Learned estimates of DFT results for possibly hypothetical materials:

Compound	Space group	System	Theory	Remark	Result
Al4Ir2NiSm	R-3m, rhombohedral	-	ML-DFT (r2SCAN)	-	plasma frequency 4.32 eV
InAlAs2 (110) contacted by Nb2AlC	-	-	ML-r²SCAN with HSE06 band edges	this method failed a lab check	electron barrier 0.27 eV
InGaAs (50% In)/AlAs heterojunction, strained to GaAs (001)	-	-	ML-HSE06 + spin-orbit coupling	this method failed a lab check	hole barrier from the first layer into the second 0.75 eV
CaGeO2 (111)	Pm, monoclinic	-	ML-r²SCAN+rVV10	-	surface energy 0.73 J/m2
Ru (0001)/rock salt-type NaF (001) stack	-	-	ML-r²SCAN+rVV10 with HSE06 band edges	-	electron barrier 4.35 eV
melt-quenched amorphous SiTaBON (30.9 at.% Si, 3.2 at.% Ta, 1.4 at.% B, 49.7 at.% O and 14.8 at.% N)	-	-	ML-r²SCAN+rVV10	a learned potential made the glass	density 3.02 g/cm³
Ca4Mg2O3S3	P1, triclinic	-	ML-DD-RSH-CAM with spin-orbit coupling	-	predicted band gap 5.26 eV
InGaAs (68.75% In)/InAlAs (56.25% In) heterojunction, strained to InAs0.9375Sb0.0625 (001)	-	-	ML-HSE06 + spin-orbit coupling	this method failed a lab check	hole barrier from the first layer into the second 0.19 eV
Sm2Cr2C3	C2/m	(112) surface	an ML model of the study of adsorption in HSE06 (starting from r²SCAN's structures)	-	adsorption energy of H by HSE06 -1.14 eV
Ag2Mg5Sb4	Cmm2, orthorhombic	substitutional Si on the Sb site	ML-hybrid DFT (HSE06)	further charges may be stable	transition level above valence band (0/-1) 0.00 eV
ZnS0.375Se0.1875Te0.4375/AlGaAs (6.25% Al) heterojunction, strained to Ge (110)	-	-	ML-HSE06 + spin-orbit coupling	this method failed a lab check	hole barrier from the first layer into the second -0.44 eV
double-layer Au2S3	-	-	ML-r²SCAN+rVV10	this method failed a lab check	work of separation 0.296 J/m²